Surrogate-model predictions

{"formula": "hexagonal La2O3", "sg": "P-3m1", "case": "interstitial Li next to interstitial Na", "xc": "estimated HSE06 hybrid DFT", "E_bind (Fermi level in the middle of the gap, energy released on pairing) [eV]": 0.03}
{"formula": "beta-Si3N4", "sg": "P63/m", "case": "S on N's site next to interstitial Fe", "xc": "estimated HSE06 hybrid DFT", "remark": "shallow levels aren't counted", "(3-/2-) thermodynamic transition level below the conduction band edge [eV]": 0.19}
{"formula": "MgO", "case": "Nb interstitial migration, 5+ charge state", "xc": "ML-HSE06 hybrid DFT", "migration barrier [eV]": 3.55}
{"formula": "wurtzite BeO", "sg": "P63mc", "case": "Nb on Be's site next to Te on O's site", "xc": "ML-estimated HSE06 hybrid DFT", "E_bind (Nb(Be)••• + Te(O)× → (Nb(Be)-Te(O))•••, energy released on pairing) [eV]": 1.32}